Compound	Symmetry	Method	Remark	Highest-frequency Γ mode without LO–TO splitting [1/cm]
MgSc₃Mn₂Bi₂BO₁₈	C2/c, No. 15	ML-r2SCAN+U	without LO-TO splitting	973
Nd6O7Se2	P-3m1	ML-r2SCANh	without LO-TO splitting	553
SrMgBiH	P4/nmm, No. 129	ML-r2SCAN	without LO-TO splitting	791
Zr5Sn4	Pnma	ML-r2SCAN	without LO-TO splitting	245
CaSeO₃ (calcium selenite)	I4̄2m, No. 121	ML-r2SCAN	without LO-TO splitting	811
YGa₂FeO₆	R3, No. 146	ML-r2SCAN+U	without LO-TO splitting	675
Zn₂Sn₂AsP₃	P1, No. 1	ML-r2SCAN	without LO-TO splitting	342
SrI₂ (strontium iodide)	P3̄m1, No. 164	ML-r2SCAN+rVV10	without LO-TO splitting	143
Ni₂As₂O₇ (nickel pyroarsenate)	C2/c, No. 15	ML-r2SCAN	without LO-TO splitting	937
Au₆C₄Se₃	Pmmn, No. 59	ML-r2SCAN	without LO-TO splitting	1306
WAs₂O₇	P2₁, No. 4	ML-r2SCAN+U	without LO-TO splitting	1033
RbNaO	I4/mmm, No. 139	ML-r2SCAN+rVV10	without LO-TO splitting	334
C₂₆H₃₄Cl₂N₆O₄	P1̄, No. 2	ML-r2SCAN+rVV10	without LO-TO splitting	3339
TlGa3As4	I-42m	ML-r2SCAN	without LO-TO splitting	250
ThHfZr₄Ge₂O₁₆	P2, No. 3	ML-r2SCAN+U	without LO-TO splitting	788
Rb2LiInCl6	R-3m	ML-r2SCAN+rVV10	without LO-TO splitting	341
Ni₃N₂O₈	Cmce, No. 64	ML-PBEsol+U	without LO-TO splitting	1363
Ga₃ZrO₆	Pc, No. 7	ML-HSE06	without LO-TO splitting	796
Ba₃Ca₃ZrHg₂O₁₀	R3m, No. 160	ML-r2SCAN	without LO-TO splitting	675
SrCaTi₈O₁₈	P3, No. 143	ML-r2SCAN	without LO-TO splitting	836
CsGdZnTe₃	Cmcm, No. 63	ML-r2SCAN+rVV10	without LO-TO splitting	185
TeIr₂Mn₂	P4/nmm, No. 129	ML-r2SCAN	without LO-TO splitting	241
V₂W₄O₁₇	P2/m, No. 10	ML-r2SCAN	without LO-TO splitting	1084
KCr₃Si₂O₉	P6₃/mmc, No. 194	ML-r2SCAN	without LO-TO splitting	1072